Estimated by a model fitted to DFT

We ran surrogate HSE06 hybrid DFT on Liᵢ–Kᵢ in cubic GaAs (remark: shallow levels aren't counted) and found that its transition level above valence band (+2/0) is 1.26 eV.

We ran estimated HSE06 hybrid DFT on Re on Al's site next to Si on Al's site in wurtzite AlN (P63mc) and found that its binding energy (positive if they attract) (Fermi level at the conduction band's bottom) is 0.95 eV.

When vanadium in an interstitial position paired with a Re atom occupying a C lattice site in 3C-SiC (F-43m) is calculated with ML-estimated HSE06 hybrid DFT (remark: shallow levels aren't counted), the transition level above valence band (+1/0) is 1.82 eV.

We ran estimated HSE06 hybrid DFT on Ti_Al–Sn_La in rhombohedral perovskite LaAlO₃ and found that its binding energy (positive if they attract) (Sn_La(-1) + Ti_Al(+1) → Sn_La–Ti_Al(0)) is 0.37 eV.

We ran ML-predicted HSE06 hybrid DFT on Zr_Si–Re_Si in beta-Si₃N₄ and found that its binding energy (positive if they attract) (between neutral defects) is 0.41 eV.

We ran ML-estimated HSE06 hybrid DFT on I_O–Br_O in baddeleyite-type HfO₂ and found that its binding energy (positive if they attract) (Br_O(-1) + I_O(-1) → Br_O–I_O(-2)) is 0.73 eV.

We ran surrogate HSE06 hybrid DFT on Na_B–Cl_N in cubic BN (remark: shallow levels aren't counted) and found that its transition level above valence band (0/-1) is 5.62 eV.

We ran ML-predicted HSE06 hybrid DFT on Niᵢ–Coᵢ in Si-I and found that its binding energy (positive if they attract) (between neutral defects) is 0.18 eV.

When B on Mo's site next to Se on S's site in 2H-MoS2 (P63/mmc) is calculated with ML-HSE06 hybrid DFT (remark: shallow levels aren't counted), the transition level above valence band (-2/-3) is 1.23 eV.

When Mg_In–Cd_In in cubic In₂O₃ is calculated with ML-HSE06 hybrid DFT, the binding energy (positive if they attract) (Cd_In(-1) + Mg_In(0) → Cd_In–Mg_In(-1)) is 0.32 eV.

We ran surrogate HSE06 hybrid DFT on Hf_La–C_O in hexagonal La₂O₃ (P-3m1) (remark: shallow levels aren't counted) and found that its transition level above valence band (+5/+3) is 2.77 eV.

When diffusion of B-site Zr via B vacancies in zinc blende BAs (F-43m) (charge state -2) is calculated with ML-estimated HSE06 hybrid DFT, the migration barrier is 3.93 eV.

When Re_Si–Hf_Si in quartz (SiO₂) (P3₂21) is calculated with ML-predicted HSE06 hybrid DFT (remark: shallow levels aren't counted), the transition level above valence band (+3/+2) is 0.83 eV.

We ran ML-estimated r2SCAN meta-GGA on diffusion of C-site Cl via C vacancies in diamond-cubic C (Fd-3m) (charge state -1) and found that its migration barrier is 6.53 eV.

We ran surrogate r2SCAN meta-GGA on interstitial Cu diffusion in bulk 2H-WSe₂ (P6₃/mmc) (charge state +1) and found that its migration barrier is 0.54 eV.

When Si on Zn's site next to Si on Zn's site in zinc-blende ZnS (F-43m) is calculated with ML-predicted HSE06 hybrid DFT (remark: shallow levels aren't counted), the transition level above valence band (+4/+2) is 1.33 eV.

We ran surrogate HSE06 hybrid DFT on P on O's site next to Se on O's site in rutile SnO2 (P42/mnm) (remark: shallow levels aren't counted) and found that its transition level below conduction band (0/-1) is 0.34 eV.

We ran ML-r2SCAN meta-GGA on diffusion of Ti-site Ca via Ti vacancies in C54 TiSi₂ (Fddd) and found that its migration barrier is 3.68 eV.

When C migration by the interstitial mechanism in Cu2O (Pn-3m) (cuprite, charge +4) is calculated with ML-estimated r2SCAN meta-GGA, the migration barrier is 1.17 eV.

When Naᵢ–Nb_W in 2H-WS₂ (P6₃/mmc) is calculated with ML-HSE06 hybrid DFT, the binding energy (positive if they attract) (between neutral defects) is 1.97 eV.

We ran estimated HSE06 hybrid DFT on Ta_Sn–Ga_Sn in α-SnO and found that its binding energy (positive if they attract) (Ga_Sn(-1) + Ta_Sn(+1) → Ga_Sn–Ta_Sn(0)) is 0.31 eV.

When Oᵢ–N_Si in zinc blende SiGe (F-43m) (compositionally ordered alloy) is calculated with estimated HSE06 hybrid DFT, the binding energy (positive if they attract) (N_Si(-1) + O_i(0) → N_Si–O_i(-1)) is 0.79 eV.

When F migration by the vacancy mechanism in NiSi (Pnma) (orthorhombic, on Ni's site, paired with a vacancy of Ni) is calculated with surrogate r2SCAN meta-GGA, the migration barrier is 2.13 eV.

When Beᵢ–Y_Ti in rutile TiO₂ (P4₂/mnm) is calculated with ML-predicted HSE06 hybrid DFT, the binding energy (positive if they attract) (between neutral defects) is 3.09 eV.